Estimates for ideal, clean interfaces

- CuInO$_2$ (11$\bar{2}$0)/B (01$\bar{1}$2): estimated r2SCAN+rVV10 work of separation 3.1 J/m²
- Ba$_2$ZnAs$_2$ (010)/Sr$_3$SiO (100): estimated r2SCAN+rVV10 work of separation 0.7 J/m²
- HfSi (001)/Pt (100): estimated r2SCAN+rVV10 work of separation 5 J/m²
- BiO$_2$ (100)/K$_2$SO$_4$ (100): estimated r2SCAN+rVV10 work of separation 0.7 J/m²
- GaAs (110)/PbF$_2$ (110): estimated r2SCAN+rVV10 work of separation 0.9 J/m²
- NiSb$_2$ (110)/GeSe (001): estimated r2SCAN+rVV10 (remark: this method failed a lab check: work of separation) work of separation 0.5 J/m²
- YGe (010)/Sr$_2$NBr (10$\bar{1}$4): estimated r2SCAN+rVV10 (remark: this method failed a lab check: work of separation) work of separation 1.5 J/m²
- YZn (110)/BaTiF$_6$ (10$\bar{1}$0): estimated r2SCAN+rVV10 (remark: this method failed a lab check: work of separation) work of separation 1 J/m²
- PtSn$_2$ (111)/trigonal Pr$_2$O$_3$ (0001): estimated r2SCAN+rVV10 (remark: this method failed a lab check: work of separation) work of separation 0.7 J/m²
- TiSi$_2$ (001) [Cmcm]/BeAl$_2$O$_4$ (100): estimated r2SCAN+rVV10 (remark: this method failed a lab check: work of separation) work of separation 1.3 J/m²
- CaTi$_2$O$_4$ (021)/NbAs (001): estimated r2SCAN+rVV10 work of separation 3.3 J/m²
- Pt (111) coating on B-type pentoxide-type Nb$_2$O$_5$ (110): estimated r2SCAN+rVV10 (remark: this method failed a lab check: a work of adhesion's change between two substrates) work of separation 1.1 J/m²
- TiGa$_3$ (112)/Nb$_3$Sn (110): estimated r2SCAN+rVV10 work of separation 4.2 J/m²
- rhombohedral barium hexafluorostannate (10-10) with a MgCu2-type YNi2(100) overlayer: estimated r2SCAN+rVV10 (remark: this method failed a lab check: work of separation) work of separation 3.5 J/m²
- InGaP$_2$ (112) [zincblende (110)]/KYS$_2$ (10$\bar{1}$4): estimated r2SCAN+rVV10 work of separation 0.6 J/m²
- Sr (10$\bar{1}$0)/IrSi (011): estimated r2SCAN+rVV10 work of separation 2.4 J/m²
- Ca$_4$P$_2$O (001)/tetragonal BaTiO$_3$ (100): estimated r2SCAN+rVV10 work of separation 1.6 J/m²
- BaCu$_2$O$_2$ (100)/Bi$_2$Te$_3$ (0001): estimated r2SCAN+rVV10 work of separation 0.6 J/m²
- Ni(001) on Ta-ended Ta2AlC(0001) (211 MAX structure): estimated r2SCAN+rVV10 (remark: this method has passed no lab check, and failed one on pairs that react) work of separation 5.4 J/m²
- LaSb (100)/Ti$_3$InN (100): estimated r2SCAN+rVV10 work of separation 1.5 J/m²
- DyH$_2$ (111)/K$_3$As (0001): estimated r2SCAN+rVV10 (remark: this method failed a lab check: work of separation) work of separation 0.4 J/m²
- Y$_2$BiO$_2$ (001)/GaSb (100): estimated r2SCAN+rVV10 (remark: this method failed a lab check: work of separation) work of separation 2 J/m²
- Nb$_3$S$_4$ (11$\bar{2}$0)/Co$_2$MnAl (110): estimated r2SCAN+rVV10 work of separation 1.7 J/m²
- Pm-3n Nb3Sn(110) on P63/mmc WB2(0001): estimated r2SCAN+rVV10 work of separation 4.9 J/m²